{"compound": "ZrS₃ monolayer on a Cd(10-10) electrode", "method": "ML-r²SCAN+rVV10", "unrelaxed work of separation W_sep [J/m^2]": 0.40}
{"compound": "monolayer Sb2Te3 on Mg(10-10)", "method": "ML-r²SCAN+rVV10", "unrelaxed work of separation W_sep [J/m^2]": 0.82}
{"compound": "monolayer MoS2 on Zn(10-10)", "method": "ML-r²SCAN+rVV10", "unrelaxed work of separation W_sep [J/m^2]": 0.43}
{"compound": "BiOCl monolayer on an In(001) electrode", "method": "ML-r²SCAN+rVV10", "unrelaxed work of separation W_sep [J/m^2]": 0.27}
{"compound": "monolayer h-BN on ZrTe2", "method": "ML-r²SCAN+rVV10", "unrelaxed work of separation W_sep [J/m^2]": 0.25}
{"compound": "MoSSe monolayer (S side down) on a Tl(0001) electrode", "method": "ML-r²SCAN+rVV10", "unrelaxed work of separation W_sep [J/m^2]": 0.53}
{"compound": "ZrS₂ monolayer on a Sb(01-12) electrode", "method": "ML-r²SCAN+rVV10", "unrelaxed work of separation W_sep [J/m^2]": 0.37}
{"compound": "h-BN monolayer on a ZrSiSe electrode", "method": "ML-r²SCAN+rVV10", "unrelaxed work of separation W_sep [J/m^2]": 0.27}
{"compound": "monolayer MoSSe (S side down) on Mo(100)", "method": "ML-r²SCAN+rVV10", "unrelaxed work of separation W_sep [J/m^2]": 2.81}
{"compound": "MoSe₂ monolayer on a HfN(100) electrode", "method": "ML-r²SCAN+rVV10", "unrelaxed work of separation W_sep [J/m^2]": 1.35}
{"compound": "SnS monolayer on a Ti(10-10) electrode", "method": "ML-r²SCAN+rVV10", "unrelaxed work of separation W_sep [J/m^2]": 4.80}
{"compound": "HfS₂ monolayer on a Pt₃Sn(111) electrode", "method": "ML-r²SCAN+rVV10", "unrelaxed work of separation W_sep [J/m^2]": 0.82}
{"compound": "SnS monolayer on a NiTe₂ electrode", "method": "ML-r²SCAN+rVV10", "unrelaxed work of separation W_sep [J/m^2]": 0.40}
{"compound": "GaS monolayer on a TaN(100) electrode", "method": "ML-r²SCAN+rVV10", "unrelaxed work of separation W_sep [J/m^2]": 2.09}
{"compound": "α-In₂Se₃ monolayer (tetrahedral In down) on a Ru(0001) electrode", "method": "ML-r²SCAN+rVV10", "unrelaxed work of separation W_sep [J/m^2]": 2.20}
{"compound": "monolayer WSi2N4 on NbN(100)", "method": "ML-r²SCAN+rVV10", "unrelaxed work of separation W_sep [J/m^2]": 0.57}